Approximate values from a learned model for known or invented materials.

## TlF3 (space group Immm), (013) surface, from the bulk band edges
ML-HSE06 hybrid DFT results
ionization energy: 11.2 eV

## SrSb2F12 (001) surface (space group #2), from the bulk band edges
ML-HSE06 hybrid DFT results
ionization energy: 12.1 eV

## SrBZn3GaO7 (11-20) surface (space group #186), from the bulk band edges
ML-HSE06 hybrid DFT results
ionization energy: 7.3 eV

## CdCu2SiSe2S2 (001) surface (space group #5), from the bulk band edges
ML-HSE06 hybrid DFT results
ionization energy: 5.6 eV

## SnZr2O6 (10-10) surface (space group #164), from the bulk band edges
ML-HSE06 hybrid DFT results
ionization energy: 7.5 eV

## Nd2Tb4O10 (10-1) surface (space group #15), from the bulk band edges
ML-HSE06 hybrid DFT results
remark: 4f levels left out
ionization energy: 6.5 eV

## Pa2BaK2O7 (321) surface (space group #139), from the bulk band edges
ML-r2SCAN meta-GGA results
ionization energy: 4.4 eV

## PtSe2 (space group P-3m1), (0001) surface, from the bulk band edges
ML-r2SCAN+rVV10 results
ionization energy: 5.2 eV